Approximate values from a learned model for possibly hypothetical materials.

## HfPd6Au2 [C2/m]
ML-r2SCAN meta-GGA results
lowest plasmon: 16.0 eV